Surrogate-model predictions for real and hypothetical materials (not first-principles results)

crystal	space group	functional	mean interband ε″ (800–2500 nm)
Sr3Ni4P2	C2/m	ML-r²SCAN	22.9